Bi6SeO12 [R-3, No. 148], point defect V_Se^{0}, Se-rich by ML-r²SCAN → formation enthalpy 6.2 eV
CuCrF8 [Cmcm], (001) surface by ML-r²SCAN → surface energy per unit area 0.1 J/m2